1. ZrTiMnFe8Ni (P4/mmm): ML-DFT (r2SCAN) unscreened plasma frequency 3.44 eV
2. monoclinic Tl2Au(WO4)2·6H2O (P2_1/c): ML-DFT (r2SCAN) modulus of elasticity in shear 8.3 GPa
3. RbTeP (P63mc): ML-hybrid DFT (HSE06) predicted bandgap 1.48 eV
4. (121)-oriented orthorhombic Cs3CoCl5 surface (Pnma), from the bulk band edges: ML-r2SCAN+U+rVV10 ionisation energy 6.31 eV